Estimated by a model fitted to DFT

Calculations on an Ag–Ge defect pair (AgB–GeB) in hexagonal boron nitride with ML-predicted HSE06 (remark: shallow levels aren't counted) yield a (0/1+) level relative to the valence band maximum of 1.07 eV. Calculations on a B–C defect pair (BGe–CO) in rutile germanium dioxide (P42/mnm, #136) with surrogate HSE06 (remark: shallow levels aren't counted) yield a (2−/1−) level relative to the valence band maximum of 3.12 eV.